I-42d AgGaS2(101) on Cmcm Ta3N5(001) by ML-r2SCAN+rVV10 with HSE06 band edges → valence band step from the substrate to the film 0.21 eV
P21/m In6S7(100) on Cm InGa3N4(010) [wurtzite (11-20)] by ML-r2SCAN+rVV10 with HSE06 band edges → valence band step from the substrate to the film 1.38 eV
film of hexagonal WSe$_2$(0001) on orthorhombic Sr$_2$Si(001) by ML-r2SCAN+rVV10 with HSE06 band edges → valence band step from the substrate to the film -0.91 eV
film of hexagonal MoTe$_2$(0001) on cubic CdSe(110) by ML-r2SCAN+rVV10 with HSE06 band edges → valence band step from the substrate to the film 0.88 eV
Fm-3m Li2Te(110) on F-43m AlAs(110) by ML-r2SCAN+rVV10 with HSE06 band edges → valence band step from the substrate to the film -0.47 eV
film of cubic InP(110) on orthorhombic ScAlN$_2$(110) [wurtzite (10-10)] by ML-r2SCAN+rVV10 with HSE06 band edges → valence band step from the substrate to the film 1.25 eV
film of palmierite-type Sr$_3$V$_2$O$_8$(0001) on monoclinic HfZrO$_4$(001) [ferroelectric hafnia (100)] by ML-r2SCAN+rVV10 with HSE06 band edges → valence band step from the substrate to the film 0.10 eV
film of trigonal CaI$_2$(0001) on cubic SrS(100), fit 2 by ML-r2SCAN+rVV10 with HSE06 band edges → valence band step from the substrate to the film -1.80 eV
Pnma BaH2(011) on P42/mnm SrF2(110) by ML-r2SCAN+rVV10 with HSE06 band edges → valence band step from the substrate to the film 4.43 eV
film of cubic ScF$_3$(110) on cubic PbS(110), fit 4 by ML-r2SCAN+rVV10 with HSE06 band edges → valence band step from the substrate to the film -5.77 eV
film of hexagonal YCuO$_2$(11$\bar{2}$0) on rhombohedral MoS$_2$(0001) by ML-r2SCAN+rVV10 with HSE06 band edges → valence band step from the substrate to the film 0.23 eV
film of cubic PbTe(100) on thortveitite-type In$_2$Si$_2$O$_7$(010) by ML-r2SCAN+rVV10 with HSE06 band edges → valence band step from the substrate to the film 3.21 eV
film of cubic KZnF$_3$(100) on tetragonal Ba$_4$As$_2$O(001) by ML-r2SCAN+rVV10 with HSE06 band edges → valence band step from the substrate to the film -4.74 eV
Fd-3m Si(111) on Fm-3m Cs2ZrCl6(111) by ML-r2SCAN+rVV10 with HSE06 band edges → valence band step from the substrate to the film 3.15 eV
film of orthorhombic BiInO$_3$(100) on mullite-type Bi$_2$Al$_4$O$_9$(100), fit 2 by ML-r2SCAN+rVV10 with HSE06 band edges → valence band step from the substrate to the film 0.10 eV
film of phase III KNO$_3$(11$\bar{2}$0) on rhombohedral Bi$_2$Te$_2$S(0001) by ML-r2SCAN+rVV10 with HSE06 band edges → valence band step from the substrate to the film -2.40 eV
F-43m AlSb(110) on Fd-3m MgAl2O4(111) by ML-r2SCAN+rVV10 with HSE06 band edges → valence band step from the substrate to the film 3.49 eV
film of tetragonal CuAlS$_2$(110) on hexagonal CrSi$_2$(10$\bar{1}$0) by ML-r2SCAN+rVV10 with HSE06 band edges → valence band step from the substrate to the film -1.02 eV
film of hexagonal TlInS$_2$(10$\bar{1}$2) on SeTiO$_3$(110) [Pm$\bar{3}$m] by ML-r2SCAN+rVV10 with HSE06 band edges → valence band step from the substrate to the film 1.07 eV
film of cubic BaF$_2$(111) on cubic HfO$_2$(110) by ML-r2SCAN+rVV10 with HSE06 band edges → valence band step from the substrate to the film -3.24 eV
film of monoclinic HfZrO$_4$(001) [ferroelectric hafnia (100)] on orthorhombic LaScO$_3$(100) by ML-r2SCAN+rVV10 with HSE06 band edges → valence band step from the substrate to the film -0.32 eV
film of orthorhombic CsO(011) on cubic BAs(110) by ML-r2SCAN+rVV10 with HSE06 band edges → valence band step from the substrate to the film 0.16 eV
Fm-3m SnF3(100) on Pnnm FeSe2(001) by ML-r2SCAN+rVV10 with HSE06 band edges → valence band step from the substrate to the film -2.05 eV
film of orthorhombic PtF$_4$(110) on tetragonal CdGeAs$_2$(100) by ML-r2SCAN+rVV10 with HSE06 band edges → valence band step from the substrate to the film -1.74 eV